Surrogate-model predictions

[estimated r²SCAN+rVV10] RuO2(100) covered by Fe(110) (remark: this method has passed no lab check, and failed one on pairs that react): reversible work per unit area to separate the interface into two free surfaces = 3.78 J m⁻²
[estimated r²SCAN+rVV10] Im-3m Nb(110) on P63/mmc CuScO2(10-10) (remark: this method failed a lab check: work of separation): work per unit area to separate the interface into two free surfaces = 2.42 J m⁻²
[estimated r²SCAN+rVV10] YH2(110) on a cubic CuI(110) substrate (remark: this method failed a lab check: work of separation): work per unit area to separate the interface into two free surfaces = 1.13 J m⁻²
[estimated r²SCAN+rVV10] Fm-3m Al(100) on Pnma La2TiO5(100) (remark: this method failed a lab check: work of separation): work per unit area to separate the interface into two free surfaces = 1.41 J m⁻²
[estimated r²SCAN+rVV10] Fm-3m LaMg3(110) on R-3m B(01-12) (remark: this method failed a lab check: work of separation): work per unit area to separate the interface into two free surfaces = 3.19 J m⁻²
[estimated r²SCAN+rVV10] YCo5(11-21) on a LuRh2(111) substrate: work per unit area to separate the interface into two free surfaces = 3.78 J m⁻²
[estimated r²SCAN+rVV10] HfSi(001) on an YRh2(110) substrate: work per unit area to separate the interface into two free surfaces = 3.57 J m⁻²
[estimated r²SCAN+rVV10] Y2BiO2(103) on a Ta2B(101) substrate: work per unit area to separate the interface into two free surfaces = 2.39 J m⁻²